ML-RPBE predicts that the trigonal stannic oxide(01-14) surface (P3221, No. 154) has a DFT-RPBE adsorption energy E_ads of N of 2.3 eV.
ML-RPBE gives the (131) surface of Er2Pd5Au5 (C2/m) a DFT-RPBE adsorption energy E_ads of H of -0.3 eV.
ML-RPBE predicts that the hexagonal Ba2Pd(11-20) surface (P63mc, No. 186) has a DFT-RPBE adsorption energy E_ads of H of -0.4 eV.
an ML model of the study of adsorption in HSE06+D4 (starting from r²SCAN's structures) predicts that the orthorhombic Ba2CuAg(110) surface (Pmc21, No. 26) has a CO adsorption energy (HSE06+D4) of -1.2 eV.
ML-RPBE gives the cubic Zr2SiN4(100) surface (Fd-3m, No. 227) a DFT-RPBE adsorption energy E_ads of N of 0.9 eV.
ML-r²SCAN gives the tetragonal Sc4Cu3Al(211) surface (P4/mmm, No. 123) an E_ads(H) from r2SCAN of -1.0 eV.
ML-RPBE gives the (10-12) surface of Sc2HfB3 (P-3m1) a DFT-RPBE adsorption energy E_ads of N of -2.7 eV.
an ML model of the study of adsorption in HSE06+D4 (starting from r²SCAN's structures) gives the trigonal Al2Cr4Se9(10-10) surface (P-3c1, No. 165) an O adsorption energy (HSE06+D4) of 0.5 eV.
an ML model of the study of adsorption in HSE06+D4 (starting from r²SCAN's structures) predicts that the trigonal LaCdAsTe(11-24) surface (P-3m1, No. 164) has a S adsorption energy (HSE06+D4) of -0.6 eV.
an ML model of the study of adsorption in HSE06 (starting from r²SCAN's structures) predicts that the cubic Co2FeSn(110) surface (Fm-3m, No. 225) has a HSE06 adsorption energy of CO of -1.8 eV.
ML-r²SCAN gives the monoclinic V2BeSi2(20-1) surface (C2/m, No. 12) an E_ads(Cl) from r2SCAN of -1.6 eV.
ML-RPBE gives the (210) surface of CoRhAs2 (P21/c) a DFT-RPBE adsorption energy E_ads of S of -0.4 eV.